Surrogate-model predictions

| Compound | Space group | Case | Functional | Remark | Result |
|---|---|---|---|---|---|
| hexagonal La2O3 | - | S_O-Ca_La complex | ML-HSE06 hybrid DFT | - | pair binding energy (Ca_La′ + S_O•• ⇌ (Ca_La-S_O)•, > 0 is attractive) 0.81 eV |
| monoclinic ZrO2 | P21/c | Sr on Zr's site next to W on Zr's site | ML-predicted HSE06 hybrid DFT | shallow levels aren't counted | (3+/2+) charge transition level above the VBM 0.27 eV |